## amorphous Ba19Ag26Se35Te20
ML-DFT-r2SCAN results
remark: a learned potential made the glass
total dielectric constant (electronic + ionic): 20.9

## Nb2V4Au3C3 (C2/c)
ML-DFT-r2SCAN results
predicted energy band gap: 0.00 eV

## CaMgSn₂Bi₂Pd₇ (P6̄2m)
ML-r2SCAN+rVV10 results
bulk modulus K: 106 GPa

## Be₂GeO₄ (Fddd)
ML-DFT-r2SCAN results
remark: without LO-TO splitting
highest phonon wavenumber at q = 0 (without LO–TO splitting): 965 cm^-1

## Sr₂LaGaO₅(111) (Fmmm), from the bulk band edges
ML-r2SCAN+U results
valence band maximum below the vacuum level: 4.55 eV

## Ba₇Cu₄HgIr₄O₂₄ (P2)
ML-r2SCAN+U results
E_form: -1.72 eV atom⁻¹

## Li₂NiGeO₄(121) (Imma)
ML-r2SCAN+U results
valence band maximum below the vacuum level: 5.49 eV

## YAl4Ga5N10 (P3m1), (11-20) surface
ML-DFT-r2SCAN results
specific surface energy: 1.81 J/m^2